Machine-learning estimates, not calculations

## B27-TiB(001) on an orthorhombic LaRh(010) substrate
ML-r2SCAN+rVV10 results
work of separation: 2.32 J m-2

## tetragonal PrOI(001) on a cubic Rb2Te(110) substrate
ML-r2SCAN+rVV10 results
work of separation: 0.16 J m-2

## P63/mcm Y5Ge3(0001) on F-43m InP(111)B
ML-r2SCAN+rVV10 results
remark: this method failed a lab check: work of separation
work of separation: 2.36 J m-2

## hexagonal Sc5Si3(0001) on a fluorite-type PtIn2(111) substrate
ML-r2SCAN+rVV10 results
work of separation: 2.81 J m-2

## Sr(111)/SiO2(001) (α-cristobalite type)
ML-r2SCAN+rVV10 results
remark: this method failed a lab check: a work of adhesion's change between two substrates
work of separation: 2.63 J m-2

## Fm-3m LiBr(100) on C2/m AlNbO4(20-1)
ML-r2SCAN+rVV10 results
work of separation: 0.48 J m-2

## hexagonal Sc5Si3(10-10) on a cubic Co2MnGa(100) substrate
ML-r2SCAN+rVV10 results
work of separation: 3.9 J m-2

## monoclinic TaTe2(20-1) on an orthorhombic V6Si5(010) substrate
ML-r2SCAN+rVV10 results
work of separation: 1 J m-2

## α-MoB(001) on a monoclinic TaAs2(20-1) substrate
ML-r2SCAN+rVV10 results
work of separation: 2.29 J m-2

## monoclinic Pt3Si(10-1) on an orthorhombic Pd3B(001) substrate
ML-r2SCAN+rVV10 results
work of separation: 3.62 J m-2

## I4/mmm SrGa4(103) on P4/mmm FePt(001)
ML-r2SCAN+rVV10 results
work of separation: 3.47 J m-2

## tetragonal NbP(001) on a B2 HoRh(110) substrate
ML-r2SCAN+rVV10 results
work of separation: 3.5 J m-2

## orthorhombic Co2Si(001) on a monoclinic Ga4GeO8(001) substrate
ML-r2SCAN+rVV10 results
remark: this method failed a lab check: work of separation
work of separation: 2.04 J m-2

## hexagonal PtSn(10-11) on a monoclinic BiSe2(10-1) substrate
ML-r2SCAN+rVV10 results
remark: this method failed a lab check: work of separation
work of separation: 1.42 J m-2

## P4/mmm NbIr(101) on P63mc BeO(11-20)
ML-r2SCAN+rVV10 results
remark: this method failed a lab check: work of separation
work of separation: 1.02 J m-2

## TiSi2(010) (Cmcm) on a hexagonal Co(0001) substrate
ML-r2SCAN+rVV10 results
work of separation: 4.56 J m-2

## orthorhombic W2C(111) on a monoclinic ScTaO4(11-1) substrate
ML-r2SCAN+rVV10 results
remark: this method failed a lab check: work of separation
work of separation: 2.54 J m-2

## Na(110)/C40-structured NbSi2(11−21)
ML-r2SCAN+rVV10 results
remark: this method has passed no lab check, and failed one on pairs that react
work of separation: 1.31 J m-2

## tetragonal TaO2(101) on an orthorhombic LaInO3(110) substrate
ML-r2SCAN+rVV10 results
remark: this method failed a lab check: work of separation
work of separation: 2.67 J m-2

## hexagonal Co(0001) on a cubic MgAu(110) substrate
ML-r2SCAN+rVV10 results
work of separation: 2.73 J m-2

## hexagonal BaAg5(0001) on a cubic YPt3(111) substrate
ML-r2SCAN+rVV10 results
work of separation: 2.5 J m-2

## bcc Mo(111) on a trigonal Pd3P2S8(0001) substrate
ML-r2SCAN+rVV10 results
remark: this method failed a lab check: work of separation
work of separation: 2.27 J m-2

## Fm-3m TaC(100) on C2/m Ni3Sn4(100)
ML-r2SCAN+rVV10 results
work of separation: 2.68 J m-2

## cubic NiAl(110) on a cubic TaN(100) substrate
ML-r2SCAN+rVV10 results
work of separation: 2.37 J m-2

## hexagonal Ru(10-11) on an antiperovskite Ti3AlN(110) substrate
ML-r2SCAN+rVV10 results
work of separation: 5.46 J m-2

## hexagonal Mg(10-10) on a palmierite-type Ba3P2O8(01-15) substrate
ML-r2SCAN+rVV10 results
remark: this method failed a lab check: work of separation
work of separation: 0.88 J m-2

## hexagonal VB2(10-12) on a half-Heusler TaRuSb(110) substrate
ML-r2SCAN+rVV10 results
remark: this method failed a lab check: work of separation
work of separation: 3.9 J m-2

## L12 NbRh3(111) on a cubic ZrRh3(111) substrate
ML-r2SCAN+rVV10 results
work of separation: 5.51 J m-2

## tetragonal CuAl2(110) on a hexagonal Zr(10-10) substrate
ML-r2SCAN+rVV10 results
work of separation: 3.29 J m-2

## L12 CuAu3(110) on a cubic TaN(100) substrate
ML-r2SCAN+rVV10 results
work of separation: 1.96 J m-2

## Pnma Sb2S3(101) on F-43m SiC(110)
ML-r2SCAN+rVV10 results
work of separation: 0.95 J m-2

## tetragonal Mo2B(211) on a tetragonal RbAlF4(100) substrate
ML-r2SCAN+rVV10 results
remark: this method failed a lab check: work of separation
work of separation: 0.64 J m-2